Calculated results with some random noise added

α-quartz SiO2, C on O's site next to interstitial Cu | approximate HSE06 (remark: the host may rearrange around C_O–Cu_i(-3); C_O–Cu_i(-3) may not be converged) | ε(-1/-3) measured down from the conduction band edge: 0.29 eV
beta-Si3N4, Hf occupying one Si site immediately neighbouring a single B atom replacing Si | approximate HSE06 (remark: some electrons of B_Si–Hf_Si(-2) may be the host's own; some electrons of B_Si–Hf_Si(-3) may be the host's own) | -2/-3 transition level relative to the CBM (downward): -0.09 eV
MgO (space group Fm-3m), 1NN complex of F at a site normally held by O with substitutional N on the O site | approximate HSE06 | energy of the +2/+1 transition below the conduction band bottom: 5.91 eV